Properties predicted by machine learning for known or invented materials:

Fe (110) on a TiSi2 (001) (C54 structure) substrate by ML-r2SCAN+rVV10 → spacing 2.03 Å
TiAl (101) on a B2O3 (01−11) (trigonal boria structure) substrate by ML-r2SCAN+rVV10 → spacing 1.90 Å
Ir(001) on RuB2(110) (ruthenium diboride structure) by ML-r2SCAN+rVV10 → spacing 1.68 Å
Ca (111) on a B-terminated MgB2 (10−14) (aluminium diboride structure) substrate by ML-r2SCAN+rVV10 → spacing 1.32 Å
Au (111) on a ZnF2 (100) (rutile structure) substrate by ML-r2SCAN+rVV10 → spacing 2.58 Å
Mg (0001) on an Al2O3 (100) (β-gallia structure) substrate by ML-r2SCAN+rVV10 → spacing 2.97 Å
Ag(111) on WB(110) (α-MoB structure) by ML-r2SCAN+rVV10 → spacing 2.03 Å
CuAu(101) on SnO(001) (litharge structure) by ML-r2SCAN+rVV10 → spacing 2.35 Å
Pt (001) on a LaInO3 (001) (orthorhombic perovskite structure) substrate by ML-r2SCAN+rVV10 → spacing 1.79 Å
Na(110) on Pd2Si(0001) (Fe2P structure) by ML-r2SCAN+rVV10 → spacing 2.04 Å
Zr (0001) on an Y2SiO5 (−111) (X2 oxyorthosilicate structure) substrate by ML-r2SCAN+rVV10 → spacing 1.57 Å
Y (0001) on a MoC (10−10) (tungsten carbide structure) substrate by ML-r2SCAN+rVV10 → spacing 1.90 Å
In (101) on a SrO-terminated SrTiO3 (001) (cubic perovskite structure) substrate by ML-r2SCAN+rVV10 → spacing 2.81 Å
Hf (0001) on a Re-terminated ReB2 (0001) (rhenium diboride structure) substrate by ML-r2SCAN+rVV10 → spacing 2.35 Å
Ni (111) on a La2SiO5 (−101) (X1 oxyorthosilicate structure) substrate by ML-r2SCAN+rVV10 → spacing 1.74 Å
Ni (111) on a ZrC (110) (rock salt structure) substrate by ML-r2SCAN+rVV10 → spacing 1.63 Å